Properties predicted by machine learning

* hexagonal ZnS(101̄0) [4H polytype] on ScN(100): ML-r2SCAN+rVV10 with HSE06 band edges valence offset (film less substrate) -1.07 eV
* InWCl₆ in C2/c: ML-r2SCAN+U+rVV10 mean electron mass 2.63 m_e
* La2PdSiO6 in P212121, Si on Pd's site: ML-r2SCAN with HSE06 band edges (remark: further charges may be stable) transition level above valence band (+1/0) 2.26 eV
* Nb₆CdSi in F4₁32: ML-r2SCAN energy of formation -0.14 eV/atom
* CaZn₁₄Sn₇Sb₂₂ in Cc: ML-HSE06 estimated band gap 0.53 eV
* Ti₈C₅(011̄2)/AlN(112̄0) interface: ML-r2SCAN+rVV10 (remark: this method failed a lab check) work of separation 3.12 J/m²
* Au(001)/Ca-terminated CaSnO₃(010): ML-r2SCAN+rVV10 with HSE06 band edges electron barrier 1.45 eV
* Ca4YHf3Se6 in I-42m, (301) surface: ML-RPBE adsorption energy of H by RPBE -0.79 eV
* Na₂CdSe₂ in Ibam: ML-DD-RSH-CAM with spin-orbit coupling estimated band gap 3.08 eV
* glassy Si-Al-O-N (cation ratio Si:Al = 70:30, N/(N+O) = 0.13): ML-r2SCAN+rVV10 (remark: a learned potential made the glass) formation energy -2.72 eV/atom
* amorphous As47Sr45B8 oxynitride with 47% N: ML-r2SCAN with HSE06's shift (remark: a learned potential made the glass; this method failed a lab check) estimated Tauc gap 3.43 eV
* ScTaO₄ in P2/c, tungsten-for-tantalum substitution, at the allowed chemical potentials that minimize its formation energy: ML-r2SCAN with HSE06 band edges (remark: further charges may be stable) formation energy with Fermi level in mid gap -0.56 eV